Estimated by a model fitted to DFT

Al on Si's site next to interstitial Mn in 4H-SiC was studied in surrogate HSE06, where its binding energy (positive if they attract) (Al_Si(-1) + Mn_i(+1) → Al_Si–Mn_i(0)) equals 0.88 eV.